Li5GaS4 (P21/m) by ML-DD-r2SCANH with spin-orbit coupling → predicted E$_g$ 4.93 eV
trigonal Ag$_2$O (P$\bar{3}$m1) by ML-HSE06+D3 → predicted E$_g$ 0.10 eV
InVOsZn (F-43m) by ML-HSE06 → predicted E$_g$ 0.26 eV
monoclinic LiTlVBr$_3$Cl$_2$ (C2) by ML-HSE06 → predicted E$_g$ 2.24 eV
monoclinic Cs$_6$TlGaSb$_4$ (Cm) by ML-G0W0 with spin-orbit coupling → predicted E$_g$ 1.36 eV
monoclinic Mg$_2$SnGeP$_4$ (Pc) by ML-HSE06 → predicted E$_g$ 2.22 eV
tetragonal Er$_2$Sc$_2$CuAu$_5$ (P4mm) by ML-HSE06 (remark: 4f levels left out) → predicted E$_g$ 0.00 eV
Si12H19N3O5 (C2) by ML-HSE06 → predicted E$_g$ 4.65 eV